Predictions of a model fitted to DFT for possibly hypothetical materials:

With ML-r2SCAN+rVV10, we obtain for amorphous Si33Hf34Fe20Nb13 oxide (remark: a learned potential made the glass) a density of 5.40 g/cm³.
Calculations on amorphous Co52B32Zr12Hf4 with ML-r2SCAN (remark: a learned potential made the glass) yield a density of 8.14 g/cm³.
Calculations on amorphous Pb53Mo29Ca18 with ML-r2SCAN (remark: a learned potential made the glass) yield a density of 8.33 g/cm³.
With ML-r2SCAN+rVV10, we obtain for Si14Te64S22 glass (remark: a learned potential made the glass) a density of 4.56 g/cm³.
With ML-r2SCAN+rVV10, we obtain for 46In2O3–38ZnO–16.1ZrO2 glass (mol%) (remark: a learned potential made the glass) a density of 6.44 g/cm³.
With ML-r2SCAN, we obtain for glassy W49Mo51 (remark: a learned potential made the glass) a density of 14.28 g/cm³.
With ML-r2SCAN+rVV10, we obtain for amorphous Si54Zr24N22 oxide (remark: a learned potential made the glass) a density of 3.20 g/cm³.
With ML-r2SCAN, we obtain for glassy Fe76Zr14Al10 (remark: a learned potential made the glass) a density of 7.03 g/cm³.
Calculations on Sb65S28Te7 glass with ML-r2SCAN+rVV10 (remark: a learned potential made the glass) yield a density of 5.31 g/cm³.
Calculations on Ge33Si40Te14Se13 glass with ML-r2SCAN+rVV10 (remark: a learned potential made the glass) yield a density of 4.23 g/cm³.
With ML-r2SCAN+rVV10, we obtain for 85.1ZnO–8.6In2O3–6.3Ga2O3 glass (mol%) (remark: a learned potential made the glass) a density of 5.75 g/cm³.
Calculations on amorphous Ti53Zr35Nb12 oxide with ML-r2SCAN+rVV10 (remark: a learned potential made the glass) yield a density of 4.63 g/cm³.
Calculations on 57ZrO2–26.6Ta2O5–16.5TeO2 glass (mol%) with ML-r2SCAN+rVV10 (remark: a learned potential made the glass) yield a density of 6.50 g/cm³.
With ML-r2SCAN+rVV10, we obtain for Al0.51Hf0.49O0.698N0.698 glass (remark: a learned potential made the glass) a density of 7.02 g/cm³.
Calculations on As48Sb13S19Se20 glass with ML-r2SCAN+rVV10 (remark: a learned potential made the glass) yield a density of 4.41 g/cm³.
With ML-r2SCAN+rVV10, we obtain for amorphous Ga63Sn32In5 oxide (remark: a learned potential made the glass) a density of 5.90 g/cm³.
Calculations on Ge19Te42Se39 glass with ML-r2SCAN+rVV10 (remark: a learned potential made the glass) yield a density of 4.88 g/cm³.
Calculations on Ta68Ba26N6 glass with ML-r2SCAN (remark: a learned potential made the glass) yield a density of 9.90 g/cm³.
With ML-r2SCAN+rVV10, we obtain for amorphous Ti53Ga47 oxide (remark: a learned potential made the glass) a density of 4.44 g/cm³.
Calculations on 56.5ZnO–38.7SnO2–4.7Nb2O5 glass (mol%) with ML-r2SCAN+rVV10 (remark: a learned potential made the glass) yield a density of 6.04 g/cm³.
Calculations on amorphous Ge21Sb9Se43Te27 with ML-r2SCAN+rVV10 (remark: a learned potential made the glass) yield a density of 4.84 g/cm³.
With ML-r2SCAN+rVV10, we obtain for amorphous Ti52La30Ta14Si4 oxide (remark: a learned potential made the glass) a density of 5.40 g/cm³.
Calculations on 34.7Ga2O3–34.7In2O3–30.5WO3 glass (mol%) with ML-r2SCAN+rVV10 (remark: a learned potential made the glass) yield a density of 6.26 g/cm³.
Calculations on amorphous Ca59Mo29Fe12 with ML-r2SCAN (remark: a learned potential made the glass) yield a density of 3.08 g/cm³.
With ML-r2SCAN+rVV10, we obtain for P9Se69Ta22 glass (remark: a learned potential made the glass) a density of 5.81 g/cm³.
Calculations on glassy Fe69Zr14Ta8W9 with ML-r2SCAN (remark: a learned potential made the glass) yield a density of 9.65 g/cm³.
With ML-r2SCAN, we obtain for amorphous Fe68B24Si8 (remark: a learned potential made the glass) a density of 6.97 g/cm³.
With ML-r2SCAN+rVV10, we obtain for As24Ge27Se49 glass (remark: a learned potential made the glass) a density of 4.47 g/cm³.
With ML-r2SCAN+rVV10, we obtain for amorphous Si88Sr12 oxide (remark: a learned potential made the glass) a density of 2.55 g/cm³.
Calculations on glassy Co69B24Ni7 with ML-r2SCAN (remark: a learned potential made the glass) yield a density of 8.28 g/cm³.
With ML-r2SCAN+rVV10, we obtain for As42Ge12Se46 glass (remark: a learned potential made the glass) a density of 4.42 g/cm³.
Calculations on glassy Ir77Al14Si9 with ML-r2SCAN (remark: a learned potential made the glass) yield a density of 15.20 g/cm³.